# Values estimated by a neural network for real and hypothetical materials (not simulated directly)

crystal & functional & interfacial energy per unit area (γ_int) [J m⁻²] \\
\hline
ScSe/SiGe(001) interface & ML-DFT-r2SCAN & 0.4 \\